Approximate values: calculated results with some random noise added.

In approximate r2SCAN with hybrid band edges, the electron barrier associated with the amorphous Al0.8Si0.2O1.6–4H-SiC interface (remark: a learned potential made the glass; this method failed a lab check: barrier for electrons) is about 1.58 eV.
The predicted electron barrier for cubic ZnSe2(100) with an A15 Cr3Si(100) overlayer (remark: this method failed a lab check: a barrier's change between two metals on one substrate), using approximate r2SCAN+rVV10 with HSE06 band edges, is 1.69 eV.
Approximate r2SCAN with HSE06 band edges electron barrier for Pd3P on 6H-SiC(0001) (remark: this method failed its lab check): 1.35 eV.
Next is Sb on β-Ga2O3(001) (remark: this method failed its lab check), where approximate r2SCAN with HSE06 band edges puts the electron barrier at about 0.75 eV.
Within approximate r2SCAN+rVV10 with HSE06 band edges, the electron barrier for 1L PdS2 on a TaSe2 electrode (remark: this method failed a lab check: a barrier's change between two contacts, against spectra) comes to about 1.35 eV.
Q: What is the approximate r2SCAN with hybrid band edges electron barrier for the amorphous Al0.5Hf0.5O1.07N0.46–GaN interface (remark: a learned potential made the glass; this method failed a lab check: barrier for electrons)? A: about 1.6 eV.
The value we adopt for the approximate r2SCAN with HSE06 band edges electron barrier of TiCu2Al on N-terminated diamond(111) (remark: this method failed its lab check) is 3.19 eV.
Result for amorphous Al2Ti2O7 on InAs (remark: a learned potential made the glass; this method failed its lab check), approximate r2SCAN with hybrid band edges level, electron barrier: 2.2 eV.
Method: approximate r2SCAN+rVV10 with HSE06 band edges; property: electron barrier; structure: cubic Ge(111) with a C11b TaNi2(110) overlayer (remark: this method failed a lab check: a barrier's change between two metals on one substrate); value: about 0.39 eV.
The predicted electron barrier for W5Si3 on GaAs(110) (remark: this method failed its lab check), using approximate r2SCAN with HSE06 band edges, is 0.8 eV.
Evaluating the electron barrier for the Ta2C–SiGe(110) interface (remark: this method failed its lab check) with approximate r2SCAN with HSE06 band edges gives 0.76 eV.
Here the electron barrier for orthorhombic P(010) with a rutile-type IrO2(100) overlayer (remark: this method failed a lab check: a barrier's change between two metals on one substrate) is given by approximate r2SCAN+rVV10 with HSE06 band edges as -0.50 eV.
We report the approximate r2SCAN+rVV10 with HSE06 band edges electron barrier for Os(0001) bonded to CdF2(110) as about 0.9 eV.
The short answer is that the approximate r2SCAN+rVV10 with HSE06 band edges electron barrier for Fd-3m LiGa(111) on P63/mmc WS2(0001) (remark: this method failed a lab check: a barrier's change between two metals on one substrate) is about 0.36 eV.
Density functional theory with approximate r2SCAN with HSE06 band edges puts the electron barrier for Rh2Si on Si(001), with segregated As (remark: this method failed its lab check) at 0.38 eV.
Turning to the PdZn–c-BN(001) interface (remark: this method failed its lab check), the approximate r2SCAN with HSE06 band edges electron barrier amounts to about 2.87 eV.
With the approximate r2SCAN+rVV10 with HSE06 band edges functional, the electron barrier for CuAu(101) bonded to YF3(010) works out to about 4.3 eV.
When Be(0001) bonded to β-silicon nitride-structured Si3N4(10−10) is treated with approximate r2SCAN+rVV10 with HSE06 band edges, the electron barrier is 4.18 eV.
